Task: estimate the ML-r²SCAN result for the V<sub>3</sub>Si/GaN (000-1) interface.
Answer: specific interfacial energy 0.95 J/m²

Q: What does ML-r²SCAN give for NiSr<sub>3</sub> (P-43m)?
A: The bulk modulus B<sub>0</sub> is 17.3 GPa.

Q: What does ML-r2SCAN+rVV10 with HSE06 band edges give for Au (001) on La<sub>2</sub>SiO<sub>5</sub> (−101)?
A: The φ<sub>Bn</sub> is 3.55 eV.

Task: estimate the ML-r2SCAN+rVV10 result for AgBr<sub>3</sub> (P-1).
Answer: effective hole mass 1.06 m₀

Q: What does ML-r²SCAN give for glassy Si<sub>0.6</sub>Al<sub>0.4</sub>O<sub>1.26</sub>N<sub>0.36</sub> (remark: a learned potential made the glass)?
A: The estimated bandgap energy with band tails included is 3.77 eV.

Task: estimate the ML-r²SCAN result for Be<sub>4</sub>PtV<sub>3</sub> (Pmmm).
Answer: elastic shear modulus 97 GPa

Q: What does ML-HSE give for glassy TeO<sub>2</sub>-MgO-Ta<sub>2</sub>O<sub>5</sub>-Y<sub>2</sub>O<sub>3</sub> (molar ratio 56:29.7:11.4:2.9) (remark: a learned potential made the glass)?
A: The estimated bandgap energy with band tails included is 3.89 eV.

Q: What does ML-r²SCAN give for AlRh<sub>5</sub>Sc<sub>4</sub> (P4/mmm)?
A: The formation energy from the elements is -1.08 eV per atom.

Q: What does ML-r²SCAN give for HfLiMgNbO<sub>6</sub> (P-1)?
A: The ε(0) is 18.6.

Task: estimate the ML-r2SCAN+rVV10 with HSE06 band edges result for cubic V<sub>3</sub>Si (110)/cubic CaS (100) (remark: this method failed a lab check).
Answer: φ<sub>Bn</sub> 0.40 eV

Q: What does ML-HSE06 + SOC give for the interface of In<sub>0.1875</sub>Al<sub>0.75</sub>Ga<sub>0.0625</sub>As<sub>0.375</sub>P<sub>0.625</sub> with In<sub>0.875</sub>Al<sub>0.125</sub>As<sub>0.125</sub>P<sub>0.875</sub>, coherently strained to (001)-oriented In<sub>0.5</sub>Ga<sub>0.5</sub>As (remark: this method failed a lab check)?
A: The conduction band discontinuity ΔE<sub>c</sub> (positive if higher in In<sub>0.875</sub>Al<sub>0.125</sub>As<sub>0.125</sub>P<sub>0.875</sub>) is -0.12 eV.

Task: estimate the ML model of a dielectric-dependent hybrid + SOC result for the interface of Ca<sub>0.5</sub>Pb<sub>0.5</sub>SnO<sub>3</sub> with K<sub>0.5</sub>Ag<sub>0.5</sub>NbO<sub>3</sub>, coherently strained to (001)-oriented SrZr<sub>0.75</sub>Hf<sub>0.25</sub>O<sub>3</sub> (remark: this method failed a lab check).
Answer: valence band discontinuity ΔE<sub>v</sub> (positive if higher in Ca<sub>0.5</sub>Pb<sub>0.5</sub>SnO<sub>3</sub>) 0.13 eV

Q: What does ML-r2SCAN+rVV10 give for a neutral Te vacancy in Rb<sub>3</sub>ScTe<sub>3</sub> (P2<sub>1</sub>3) (Te-rich limit)?
A: The defect formation enthalpy ΔH<sub>f</sub> is 4.06 eV.

Q: What does ML-r2SCAN+rVV10 give for CuSiZr (I4/mmm)?
A: The bulk modulus B<sub>0</sub> is 153 GPa.

Task: estimate the ML-HSE result for Se replacing As in As<sub>2</sub>Ga<sub>2</sub>Sr (P2/m) (remark: further charges may be stable).
Answer: (0/1-) thermodynamic transition level above the valence band edge 0.87 eV

Q: What does ML-r2SCAN+rVV10 give for Bi<sub>6</sub>MgSc<sub>2</sub>Sn<sub>3</sub> (Cmmm)?
A: The elastic shear modulus is 17.3 GPa.

Task: estimate the ML-r²SCAN result for CuFeGa (P6<sub>3</sub>/mmc).
Answer: estimated electronic band gap 0.00 eV

Q: What does ML-r2SCAN+U+rVV10 and HSE06 give for Ge2H14F2Fe2N2O10Te2 (P-1)?
A: The high-frequency dielectric constant is 3.09.

Q: What does ML-r2SCAN+rVV10 with HSE06 band edges give for P63/mmc Na3Sb(10-11) on I-42m Cu2HgGeS4(001)?
A: The valence band discontinuity ΔE<sub>v</sub> (positive if higher in Na<sub>3</sub>Sb) is 0.69 eV.

Task: estimate the ML-r²SCAN result for the (010) surface of Ca<sub>6</sub>Pd<sub>5</sub>Zn (Immm).
Answer: surface energy 0.70 J/m²

Q: What does ML-r2SCAN+rVV10 give for bilayer Cd<sub>2</sub>In<sub>2</sub>Se<sub>5</sub> (remark: this method failed a lab check)?
A: The work of adhesion is 0.327 J/m².

Task: estimate the ML-r²SCAN result for the TaRh<sub>3</sub>/InGaAs<sub>2</sub> (110) interface.
Answer: specific interfacial energy 0.80 J/m²

Task: estimate the ML-r²SCAN result for GdH2 (Fm-3m).
Answer: room-temperature resistivity 22.8 μΩ-cm

Task: estimate the ML-r2SCAN+rVV10 with HSE06 band edges result for N replacing S in Ag<sub>3</sub>S<sub>4</sub>Ta (P-43m) (remark: further charges may be stable).
Answer: (0/1-) thermodynamic transition level above the valence band edge 0.80 eV